Values estimated by a neural network

formula  symmetry  case  method  remark  result
cubic GaN (110) on an AgCuS (110) substrate  -  -  ML-r2SCAN+rVV10  this method failed a lab check  W_sep 1.14 J/m^2
Ca5Ag2Bi  I4/mcm  (112) surface  ML-r2SCAN  -  electron work function 2.64 eV
Ca2InIr2  No. 71  -  ML-r2SCAN  -  heat of formation -0.52 eV atom⁻¹
Cu4HfS16Sc4Ti3  No. 156  -  ML-r2SCAN+rVV10  -  compression modulus 81 GPa
amorphous Sn79As14Si7 oxide  -  -  ML-r2SCAN+rVV10  a learned potential made the glass  formation energy per atom -1.77 eV atom⁻¹
TiIn2  Cmcm  In and Ti on each other's sites, charge: 0  ML-r2SCAN  -  site-exchange energy for two neighboring atoms 1.51 eV
amorphous SiO2/HfO2 with an oxide layer of 75% Y and 25% Mo  -  -  ML-r2SCAN  a learned potential made the glass; this method failed a lab check; the HfO2 is largely crystalline  threshold-voltage change (ΔVTH) -0.318 V
non-crystalline Ge19Te33S48 (at.%)  -  -  ML-r2SCAN with HSE06's shift  a learned potential made the glass; this method failed a lab check  predicted Tauc optical gap 1.10 eV
Ba5N2O4TeY2  No. 119  -  ML-r2SCAN+rVV10  -  heat of formation -2.40 eV atom⁻¹
Ag(001) on SiO2(101) (α-cristobalite structure)  -  -  ML-r2SCAN+rVV10 with HSE06 band edges  -  Schottky barrier Φn 3.43 eV
Hf5SbV2  No. 139  -  ML-r2SCAN  -  heat of formation -0.15 eV atom⁻¹
CuHgO2  C2/m  -  ML-r2SCAN+U and HSE06  -  static εr 8.1
non-crystalline Ge20As22Sb14Se44 (at.%)  -  -  an ML model of a learned potential  -  mass density ρm 4.70 g cm⁻³
non-crystalline SrO–HfO2 (75 mol% SrO, 25 mol% HfO2)  -  -  ML-r2SCAN with HSE06's shift  a learned potential made the glass; this method failed a lab check  predicted Tauc optical gap 4.51 eV
As3Sc2Zr  No. 62  -  ML-r2SCAN  -  plasma energy 3.79 eV
InAs/In0.25Al0.375Ga0.375Sb on GaSb(001)  -  -  ML-HSE06 with spin–orbit coupling  this method failed a lab check  hole barrier from InAs into In0.25Al0.375Ga0.375Sb -0.53 eV